crystal & space group & system & theory & remark & (+1/0) thermodynamic transition level above the valence band edge [eV] \\
\hline
SrSe & No. 186 & antisite selenium on the strontium sublattice & ML-r2SCAN+rVV10 with HSE06 band edges & further charges may be stable & 0.7 \\
GeP$_{2}$ & No. 96 & nitrogen dopant on a phosphorus site & ML-DD-RSH-CAM & further charges may be stable & 0.1 \\